# Surrogate-model predictions

Task: estimate the ML-DFT (r2SCAN) result for CuAs2O6 [P-31m] (at 300 K).
Answer: CV per unit volume 2.9 MJ/(m³ K)